Predictions of a model fitted to DFT for materials that may not exist (not first-principles results)

formula & functional & remark & result \\
\hline
amorphous La53Si39Mg8 oxynitride with 39% N & ML-HSE06 hybrid DFT & a learned potential made the glass & predicted energy gap including band tails 3.77 eV \\
SnLaAlTiO$_x$ glass (Sn:La:Al:Ti = 44:37:12:7) & ML-r2SCAN meta-GGA & a learned potential made the glass & predicted energy gap including band tails 3.30 eV \\
amorphous Al56Ni31Si13 oxide & ML-r2SCAN meta-GGA & a learned potential made the glass & predicted energy gap including band tails 3.41 eV \\
amorphous Si78La22 oxide & ML-r2SCAN meta-GGA & a learned potential made the glass & predicted energy gap including band tails 4.52 eV \\
SiMgO$_x$ glass (Si:Mg = 86:14) & ML-r2SCAN meta-GGA & a learned potential made the glass & predicted energy gap including band tails 4.68 eV \\
Si-Sr-Mg-O-N glass (cation ratio Si:Sr:Mg = 46:41:13, N/(N+O) = 0.19) & ML-HSE06 hybrid DFT & a learned potential made the glass & predicted energy gap including band tails 4.04 eV \\
amorphous Sb23Ga10Te53Se14 & ML-r2SCAN+D3 & a learned potential made the glass & predicted electronic band gap ignoring tail states 1.04 eV \\
Si-Al-O-N glass (cation ratio Si:Al = 53:47, N/(N+O) = 0.35) & ML-r2SCAN meta-GGA & a learned potential made the glass & predicted energy gap including band tails 3.51 eV \\
Al-Si-Ti-O-N glass (cation ratio Al:Si:Ti = 53:33:14, N/(N+O) = 0.39) & ML-HSE06 hybrid DFT & a learned potential made the glass & predicted energy gap including band tails 3.19 eV \\
amorphous Pt43Si26La19Y12 oxide & ML-HSE06 hybrid DFT & a learned potential made the glass & predicted energy gap including band tails 4.31 eV \\
amorphous Ge40As22Se11Te27 & ML-HSE06 hybrid DFT & a learned potential made the glass & predicted electronic band gap ignoring tail states 1.39 eV \\
Si–As–Sb–Se glass (24 at.% Si, 26 at.% As, 6 at.% Sb and 44 at.% Se) & ML-HSE06 hybrid DFT & a learned potential made the glass & predicted electronic band gap ignoring tail states 2.24 eV \\
amorphous Ga62Te32Se6 & ML-HSE06 hybrid DFT & a learned potential made the glass & predicted electronic band gap ignoring tail states 1.75 eV \\
Ge–Si–Te glass (6 at.% Ge, 36 at.% Si and 58 at.% Te) & ML-HSE06 hybrid DFT & a learned potential made the glass & predicted electronic band gap ignoring tail states 1.73 eV \\
SiLaO$_x$ glass (Si:La = 68:32) & ML-HSE06 hybrid DFT & a learned potential made the glass & predicted energy gap including band tails 5.81 eV \\
amorphous Ge53Si6Se18Te23 & ML-r2SCAN+D3 & a learned potential made the glass & predicted electronic band gap ignoring tail states 1.16 eV \\
SiYAlO$_x$ glass (Si:Y:Al = 71:18:11) & ML-HSE06 hybrid DFT & a learned potential made the glass & predicted energy gap including band tails 5.90 eV \\
AlLaScSiO$_x$ glass (Al:La:Sc:Si = 48:31:15:6) & ML-r2SCAN meta-GGA & a learned potential made the glass & predicted energy gap including band tails 4.20 eV \\
SiAlYO$_x$ glass (Si:Al:Y = 49:38:13) & ML-r2SCAN meta-GGA & a learned potential made the glass & predicted energy gap including band tails 4.59 eV \\
Y-Ge-O-N glass (cation ratio Y:Ge = 67:33, N/(N+O) = 0.16) & ML-r2SCAN meta-GGA & a learned potential made the glass & predicted energy gap including band tails 3.31 eV \\
Al-Si-O-N glass (cation ratio Al:Si = 80:20, N/(N+O) = 0.2) & ML-HSE06 hybrid DFT & a learned potential made the glass & predicted energy gap including band tails 4.34 eV \\
LaGeTaO$_x$ glass (La:Ge:Ta = 53:28:19) & ML-r2SCAN meta-GGA & a learned potential made the glass & predicted energy gap including band tails 4.11 eV \\
amorphous Mg41Se29Sc21Ta9 oxide & ML-r2SCAN meta-GGA & a learned potential made the glass & predicted energy gap including band tails 3.54 eV \\
Ga–Ge–Sb–S glass (11 at.% Ga, 33 at.% Ge, 5 at.% Sb and 51 at.% S) & ML-HSE06 hybrid DFT & a learned potential made the glass & predicted electronic band gap ignoring tail states 2.12 eV \\
GeAlO$_x$ glass (Ge:Al = 89:11) & ML-r2SCAN meta-GGA & a learned potential made the glass & predicted energy gap including band tails 3.71 eV \\
Ge–As–S glass (52 at.% Ge, 27 at.% As and 21 at.% S) & ML-r2SCAN+D3 & a learned potential made the glass & predicted electronic band gap ignoring tail states 1.29 eV \\
SiLaAlO$_x$ glass (Si:La:Al = 38:37:25) & ML-r2SCAN meta-GGA & a learned potential made the glass & predicted energy gap including band tails 4.44 eV \\
amorphous Ti51As49 oxide & ML-r2SCAN meta-GGA & a learned potential made the glass & predicted energy gap including band tails 2.95 eV \\
Ga-Y-O-N glass (cation ratio Ga:Y = 87:13, N/(N+O) = 0.12) & ML-r2SCAN meta-GGA & a learned potential made the glass & predicted energy gap including band tails 2.86 eV \\
Si-Ta-Sc-O-N glass (cation ratio Si:Ta:Sc = 53:37:10, N/(N+O) = 0.3) & ML-r2SCAN meta-GGA & a learned potential made the glass & predicted energy gap including band tails 2.65 eV \\
AlSiYO$_x$ glass (Al:Si:Y = 43:40:17) & ML-HSE06 hybrid DFT & a learned potential made the glass & predicted energy gap including band tails 5.64 eV \\
Ga–Ge–Si–As–S glass (7 at.% Ga, 16 at.% Ge, 26 at.% Si, 11 at.% As and 40 at.% S) & ML-r2SCAN+D3 & a learned potential made the glass & predicted electronic band gap ignoring tail states 1.77 eV \\